Estimated by a model fitted to DFT

α-quartz SiO2 [P3221], complex of Se replacing an O atom and interstitial Na | ML-HSE06 | binding energy (Fermi level at the conduction band's bottom): 1.22 eV
wurtzite AlN, As on N's site next to Ti on Al's site | surrogate HSE06 | binding energy (attraction positive) for As_N(0) + Ti_Al(-1) → As_N–Ti_Al(-1): 0.68 eV
polar orthorhombic HfO2, N on O's site next to N on O's site | surrogate HSE06 | fixed-charge binding energy (q = +2): 3.03 eV
rutile SnO2, interstitially diffusing Br in the +1 charge state | surrogate r2SCAN | migration enthalpy: 0.48 eV
SnO, interstitially diffusing Zr in the +4 charge state, tetragonal | estimated r2SCAN | migration enthalpy: 1.26 eV
InGaZnO4 [P2/m], As on Zn's site next to interstitial O, an ordered alloy | estimated HSE06 | binding energy (positive if they attract) (As_Zn(+1) + O_i(0) + e⁻ → As_Zn–O_i(0)): 1.55 eV
germanium, Co on Ge's site next to interstitial Na | ML-HSE06 | binding energy (positive if they attract) (Co_Ge(0) + Na_i(+1) → Co_Ge–Na_i(+1)): 0.25 eV
ZnSe, W(Zn) diffusing via V(Zn) carrying total charge +2, zinc-blende | ML-predicted HSE06 | kinetic barrier to long-range diffusion: 2.02 eV
SiC, K(C) diffusing via V(C), q = -3, 4H | ML-estimated r2SCAN | activation energy for migration: 4.3 eV
wurtzite GaN [P63mc], Ba substituting for Ga paired with a Ca_Ga substitution | estimated HSE06 | binding energy (positive if they attract) (Ba_Ga(-1) + Ca_Ga(-1) → Ba_Ga–Ca_Ga(-2)): -0.32 eV
m-ZrO2, nearest-neighbour configuration of Sr occupying one Zr site and one Ni atom in an interstitial position | estimated HSE06 (remark: shallow levels aren't counted) | +2/+1 thermodynamic level (from VBM): 0.72 eV
fluorite CaF2, Sn on the Ca site paired with an extra, interstitial Na atom | ML-HSE06 (remark: shallow levels aren't counted) | -2/-3 level below the conduction band minimum: 0.13 eV
rock-salt MgO, Zr_Mg substitutional defect adjacent to a single Sc atom replacing Mg | ML-predicted HSE06 | binding energy (positive if they attract) (Sc_Mg(+1) + Zr_Mg(+1) → Sc_Mg–Zr_Mg(+2)): -0.33 eV
BeO [P63mc], +2 state of the Hf interstitial, wurtzite | ML-HSE06 | migration barrier: 1.92 eV
θ-Al2O3, Sc_Al substitution next to a cobalt interstitial | ML-HSE06 | binding energy at E_F = mid-gap: 0.17 eV
Co [P63/mmc], vacancy-mediated N diffusion, hcp, on Co's site, paired with a vacancy of Co | surrogate r2SCAN | long-range migration barrier: 0.96 eV